Surrogate-model predictions

ML-estimated r2SCAN+rVV10 run on film of cubic V3Si(100) on bcc Li(100) finished: W_sep = 2 J/m2
ML-estimated r2SCAN+rVV10 run on film of rhombohedral RbHoS2(11-20) on InSe(0001) [P63/mmc] finished: W_sep = 0.3 J/m2
ML-estimated r2SCAN+rVV10 run on I4/mmm MoSi2(101) on P63/mmc Ti3SiC2(0001) finished: W_sep = 4.3 J/m2
ML-estimated r2SCAN+rVV10 run on film of hexagonal MgB2(0001) on hexagonal LaZn5(0001) finished: W_sep = 4.2 J/m2
ML-estimated r2SCAN+rVV10 run on Fm-3m Cu(111) on Fm-3m RbI(110) (remark: this method failed a lab check: work of separation) finished: W_sep = 0.4 J/m2
ML-estimated r2SCAN+rVV10 run on film of tetragonal Ta2Se(001) on monoclinic Ta2Te3(20-1) finished: W_sep = 0.4 J/m2
ML-estimated r2SCAN+rVV10 run on film of cubic V3Ge(100) on cubic BaS(100) (remark: this method failed a lab check: work of separation) finished: W_sep = 1.8 J/m2
ML-estimated r2SCAN+rVV10 run on film of monoclinic Ta2Te3(20-1) on triclinic CaGe2O5(010) (remark: this method failed a lab check: work of separation) finished: W_sep = 0.3 J/m2
ML-estimated r2SCAN+rVV10 run on film of orthorhombic TiGe2(010) on orthorhombic Al4CO4(110) (remark: this method failed a lab check: work of separation) finished: W_sep = 1 J/m2
ML-estimated r2SCAN+rVV10 run on P63/mcm Zr5Al3C(10-10) on Pm-3m CoAl(110) finished: W_sep = 3.7 J/m2
ML-estimated r2SCAN+rVV10 run on film of cubic Laves phase PrPt2(110) on cubic SrHg(110) finished: W_sep = 2.1 J/m2
ML-estimated r2SCAN+rVV10 run on Pm-3m ScAl3(100) on Ibam SiS2(110) (remark: this method failed a lab check: work of separation) finished: W_sep = 0.5 J/m2
ML-estimated r2SCAN+rVV10 run on film of orthorhombic GeSe(100) on α-Mg3Sb2(0001) finished: W_sep = 0.6 J/m2
ML-estimated r2SCAN+rVV10 run on film of hexagonal Pd2Ge(11-21) on hexagonal Ti(10-10) finished: W_sep = 4.1 J/m2
ML-estimated r2SCAN+rVV10 run on Os(0001)/Ni2Si(101) stack (remark: this method has passed no lab check, and failed one on pairs that react) finished: W_sep = 4.8 J/m2
ML-estimated r2SCAN+rVV10 run on Ca(111)/Nb2C(01−12) stack (remark: this method has passed no lab check, and failed one on pairs that react) finished: W_sep = 2 J/m2
ML-estimated r2SCAN+rVV10 run on film of orthorhombic IrGe(011) on hexagonal YCuO2(10-10) (remark: this method failed a lab check: work of separation) finished: W_sep = 1.2 J/m2
ML-estimated r2SCAN+rVV10 run on film of tetragonal NbAs(101) on zircon-type ZrSiO4(100) (remark: this method failed a lab check: work of separation) finished: W_sep = 1.4 J/m2
ML-estimated r2SCAN+rVV10 run on film of hexagonal Be(0001) on zinc-blende ZnTe(100) (remark: this method failed a lab check: work of separation) finished: W_sep = 0.8 J/m2
ML-estimated r2SCAN+rVV10 run on film of tetragonal TaAs(001) on rock-salt KI(100) (remark: this method failed a lab check: work of separation) finished: W_sep = 0 J/m2
ML-estimated r2SCAN+rVV10 run on Fm-3m Au(100) on Fm-3m KH(100) (remark: this method failed a lab check: work of separation) finished: W_sep = 0.9 J/m2
ML-estimated r2SCAN+rVV10 run on film of orthorhombic Ca2Si(100) on orthorhombic BaCl2(100) finished: W_sep = 0.6 J/m2
ML-estimated r2SCAN+rVV10 run on film of tetragonal HgCdTe2(100) [zincblende (110)] on zinc-blende BeTe(110) finished: W_sep = 0.2 J/m2
ML-estimated r2SCAN+rVV10 run on P4/mbm Hf3Ge2(111) on R-3m MgCN2(01-12) (remark: this method failed a lab check: work of separation) finished: W_sep = 1.1 J/m2